Neural-network predictions for materials that may not exist (not calculations):

Within ML-DFT (r2SCAN), Al1 Pd2 Pt6 in P4₂/mnm is found to have a least unscreened plasma energy over polarisations of 4.5 eV.

Mg5PdAu4 in P4/mmm was studied in ML-DFT (r2SCAN), where its least unscreened plasma energy over polarisations equals 7.7 eV.

Al1 O4 Sr2 in I4/mmm was studied in ML-DFT (r2SCAN), where its least unscreened plasma energy over polarisations equals 1.1 eV.

Within ML-DFT (r2SCAN), PtTa3As2 in Immm is found to have a least unscreened plasma energy over polarisations of 2.7 eV.

Within ML-DFT (r2SCAN), La1 Mg11 Mn1 in C2/m is found to have a least unscreened plasma energy over polarisations of 2.9 eV.

Within ML-r2SCAN+rVV10, AlCrTe4 in P2/m is found to have a least unscreened plasma energy over polarisations of 2.1 eV.

Within ML-DFT (r2SCAN), Ag9 Au3 Ni4 Rh1 Zn3 in Cmme is found to have a least unscreened plasma energy over polarisations of 4.6 eV.

Within ML-DFT (r2SCAN), Ga8 Pd3 Sr3 in Immm is found to have a least unscreened plasma energy over polarisations of 3.0 eV.

Au1 Pd1 Ti1 Zn1 in P4mm was studied in ML-DFT (r2SCAN), where its least unscreened plasma energy over polarisations equals 4.6 eV.

Y2In3Al in Pmm2 was studied in ML-DFT (r2SCAN), where its least unscreened plasma energy over polarisations equals 3.6 eV.

Within ML-DFT (r2SCAN), V1 Zr1 in Amm2 is found to have a least unscreened plasma energy over polarisations of 1.8 eV.

Within ML-DFT (r2SCAN), Ag4 Cu1 Ga3 Mg2 in Pnnm is found to have a least unscreened plasma energy over polarisations of 6.0 eV.

Within ML-DFT (r2SCAN), Be1 Ni1 Ti2 in Pmmn is found to have a least unscreened plasma energy over polarisations of 2.1 eV.

As4 Pd1 Pt1 Sr2 in Amm2 was studied in ML-r2SCAN+rVV10, where its least unscreened plasma energy over polarisations equals 2.1 eV.

Cu5 In4 Mg1 in P4/mmm was studied in ML-DFT (r2SCAN), where its least unscreened plasma energy over polarisations equals 6.9 eV.

Within ML-DFT (r2SCAN), Ag2 Nb1 Tc6 in C2/m is found to have a least unscreened plasma energy over polarisations of 3.5 eV.